Estimated by a model fitted to DFT

Formula & Space group & System & Theory & Remark & Result \\
\hline
β-Ga2O3 & - & N occupying one O site directly beside one O atom in an interstitial position & ML-estimated HSE06 & shallow levels aren't counted & transition level for -1/-3 relative to the VBM 3.88 eV \\
zinc-blende GaP & - & Be_Ga substitutional defect paired with C at a site normally held by P at nearest-neighbour distance & estimated HSE06 & shallow levels aren't counted & transition level above valence band (+1/0) 0.04 eV \\
zinc-blende InP & - & C_P-La_In pair & surrogate HSE06 & shallow levels aren't counted & thermodynamic 0/-1 level above the valence band 0.13 eV \\
Hf0.5Zr0.5O2 in hafnia's polar orthorhombic form, with Hf and Zr in alternate (001) planes & - & Ca_Zr substitutional defect and a single Al atom replacing Hf side by side & ML-estimated HSE06 & shallow levels aren't counted & 0/-1 level, VBM-referenced 1.1 eV \\
ZrSiO4 & I41/amd & Sc_Si substitutional defect next to P on the Zr sublattice & ML-HSE06 & shallow levels aren't counted & ε(0/-2) referenced to the valence band edge 4.96 eV \\
m-HfO2 & - & rhenium atom occupying a hafnium site beside cadmium at a hafnium site & ML-predicted HSE06 & shallow levels aren't counted & transition level above valence band (-1/-2) 4.18 eV \\
bixbyite In2O3 & - & nearest-neighbor pair of Zn at an In site and Sc substituting for In & ML-HSE06 & shallow levels aren't counted & ε(0/-1) − E_V 0.99 eV \\
zinc-blende SiGe & - & selenium on the germanium site next to a vacancy on the silicon site, an ordered alloy & ML-predicted HSE06 & shallow levels aren't counted & (0/-1) level measured from the valence band maximum 0.62 eV \\
monoclinic ZrO2 & - & complex of substitutional lanthanum on the zirconium sublattice and an extra, interstitial carbon atom & ML-HSE06 & shallow levels aren't counted & -1/-2 thermodynamic level (from VBM) 3.81 eV \\
3C-SiC & - & 1NN complex of Lu substituting for C with the Sn_Si substitutional defect & ML-HSE06 & shallow levels aren't counted & thermodynamic charge transition level (+1/0) from the valence band 1.52 eV \\
rutile SnO2 & - & Zn on Sn's site next to interstitial Co & estimated HSE06 & shallow levels aren't counted & ε(+1/0) above the valence band maximum 1.6 eV \\
2H-WSe2 & P63/mmc & Nb on W's site next to Si on W's site & estimated HSE06 & shallow levels aren't counted & ε(-1/-2) above the valence band maximum 0.88 eV \\
wurtzite GaN & P63mc & F_N-Ga_i complex & ML-HSE06 & shallow levels aren't counted & transition level above valence band (+3/+1) 1.95 eV \\
wurtzite AlN & - & Ag on the Al site paired with substitutional Ti on the Al sublattice & ML-estimated HSE06 & shallow levels aren't counted & energy of the +1/0 transition above the valence band top 0.7 eV \\
beta-Si3N4 & - & single Ti atom replacing Si next to Ga on the N sublattice & ML-predicted HSE06 & shallow levels aren't counted & +4/+3 ionization level above the VBM 0.12 eV \\
InGaZnO4 & P2/m & Nb_Ga-V_Ga complex, an ordered alloy & ML-predicted HSE06 & shallow levels aren't counted & E(+2/0) − E_VBM 0.93 eV \\
diamond & - & single Sn atom replacing C with Cl at an interstitial site as its nearest neighbour & surrogate HSE06 & shallow levels aren't counted & transition level above valence band (+1/0) 2.88 eV \\
α-quartz SiO2 & - & Lu on Si's site next to Sc on Si's site & surrogate HSE06 & shallow levels aren't counted & 0/-1 charge-state transition energy above the VBM 1.94 eV \\
quartz-type GeO2 & - & S on O's site next to interstitial H & surrogate HSE06 & shallow levels aren't counted & transition level for +1/-1 relative to the VBM 4.6 eV \\
bixbyite Sc2O3 & - & single Cl atom replacing O next to the N_O substitutional defect & ML-predicted HSE06 & shallow levels aren't counted & transition level above valence band (+5/+3) 1.11 eV \\
α-Al2O3 & - & carbon in place of one aluminum atom next to tin substituting for aluminum & ML-estimated HSE06 & shallow levels aren't counted & transition level for -4/-5 relative to the VBM 8.02 eV \\
zinc-blende ZnS & F-43m & Li on the Zn site paired with P in place of one S atom & ML-estimated HSE06 & shallow levels aren't counted & +2/0 charge-state transition energy above the VBM 0.06 eV \\
orthorhombic Si2N2O & - & complex of silver replacing a silicon atom and nitrogen in place of one oxygen atom & ML-HSE06 & shallow levels aren't counted & transition level for -2/-3 relative to the VBM 4.01 eV \\